Surrogate-model predictions for known or invented materials.

SrSnS3 in Cmcm, I at the S position (I(S)), at the chemical potential limit most favorable to the defect by ML-r²SCAN+rVV10 with HSE06 band edges (remark: further charges may be stable) → formation energy ΔEf with the Fermi level at the center of the bandgap 0.96 eV
GaSb in P6_3mc, Mg at the Ga position (Mg(Ga)), at the chemical potential limit most favorable to the defect by ML-r²SCAN+rVV10 with HSE06 band edges (remark: further charges may be stable) → formation energy ΔEf with the Fermi level at the center of the bandgap 0.24 eV
Sr2Ti3O8 in C2/m, Li at the Sr position (Li(Sr)), at the chemical potential limit most favorable to the defect by ML-r²SCAN with HSE06 band edges (remark: further charges may be stable) → formation energy ΔEf with the Fermi level at the center of the bandgap 0.80 eV
Sr2MgWO6 in I4/m, Mg vacancy, in the growth that favours it most by ML-r²SCAN with HSE06 band edges (remark: further charges may be stable) → formation energy ΔEf with the Fermi level at the center of the bandgap 1.61 eV
PtS2 in P-3m1, N at the S position (N(S)), at the chemical potential limit most favorable to the defect by ML-r²SCAN+rVV10 with HSE06 band edges (remark: further charges may be stable) → formation energy ΔEf with the Fermi level at the center of the bandgap 3.81 eV
ZnCd3Se4 in Pmn2_1, Cd-on-Zn antisite (Cd(Zn)), at the chemical potential limit most favorable to the defect by ML-r²SCAN+rVV10 with HSE06 band edges (remark: further charges may be stable) → formation energy ΔEf with the Fermi level at the center of the bandgap -0.02 eV
BaGa4O7 in Pmn2_1, Sn at the Ga position (Sn(Ga)), at the chemical potential limit most favorable to the defect by ML-r²SCAN with HSE06 band edges (remark: further charges may be stable) → formation energy ΔEf with the Fermi level at the center of the bandgap 0.02 eV
CuScS2 in P3m1, Mg at the Sc position (Mg(Sc)), at the chemical potential limit most favorable to the defect by ML-r²SCAN with HSE06 band edges (remark: further charges may be stable) → formation energy ΔEf with the Fermi level at the center of the bandgap -0.05 eV
Ag2GeTe2Se in P-1, missing Se atom (v(Se)), at the chemical potential limit most favorable to the defect by ML-r²SCAN+rVV10 with HSE06 band edges (remark: further charges may be stable) → formation energy ΔEf with the Fermi level at the center of the bandgap 1.09 eV
CuMg2GaSe4 in I-42m, Tb on Cu's site, in the growth that favours it most by ML-r²SCAN with HSE06 band edges (remark: further charges may be stable) → formation energy ΔEf with the Fermi level at the center of the bandgap 2.25 eV
KPO3NH3 in P2_1/c, interstitial O (O(i)), at the chemical potential limit most favorable to the defect by ML-r²SCAN with HSE06 band edges (remark: further charges may be stable) → formation energy ΔEf with the Fermi level at the center of the bandgap 2.80 eV
DyZnCdP9 in I-4, Li at the Zn position (Li(Zn)), at the chemical potential limit most favorable to the defect by ML-r²SCAN with HSE06 band edges (remark: further charges may be stable) → formation energy ΔEf with the Fermi level at the center of the bandgap 0.48 eV
In4TiO8 in C2/m, In on Ti's site, in the growth that favours it most by ML-r²SCAN with HSE06 band edges (remark: further charges may be stable) → formation energy ΔEf with the Fermi level at the center of the bandgap 1.13 eV
CdGa15As15Po in Cm, missing Cd atom (v(Cd)), at the chemical potential limit most favorable to the defect by ML-r²SCAN with HSE06 band edges (remark: further charges may be stable) → formation energy ΔEf with the Fermi level at the center of the bandgap 0.85 eV
GeHfSe4 in I-4, F at the Se position (F(Se)), at the chemical potential limit most favorable to the defect by ML-r²SCAN with HSE06 band edges (remark: further charges may be stable) → formation energy ΔEf with the Fermi level at the center of the bandgap 1.33 eV
Tm2S3 in P21/m, F on S's site by an ML model of the study of a defect (r²SCAN, against HSE06's band edges) (remark: further charges may be stable) → defect formation energy (DFE) with EF at the center of the band gap, under defect-favoring growth conditions -0.24 eV